A fitted model's guesses for real and hypothetical materials:

We ran ML-r²SCAN on BaCdO2 [P4/mmm, #123] and found that its E_form is -1.93 eV per atom.